These calculated values have been blurred a little, so none is exact

approximate HSE06 run on orthorhombic hafnium dioxide (HfO2) (space group Pca21), Mg replacing Hf paired with H at an interstitial site (remark: the host may rearrange around Mg_Hf–H_i(+2); a lower state of Mg_Hf–H_i(+2) may be missing; the host may rearrange around Mg_Hf(+1)) finished: binding energy (positive if they attract) (Mg_Hf(+1) + H_i(+1) → Mg_Hf–H_i(+2)) = 0.86 eV
approximate HSE06 run on monoclinic indium gallium zinc oxide (InGaZnO4) (space group P2/m), Al replacing Ga paired with the O self-interstitial, an ordered alloy finished: binding energy (positive if they attract) (Al_Ga(0) + O_i(-2) → Al_Ga–O_i(-2)) = 0.59 eV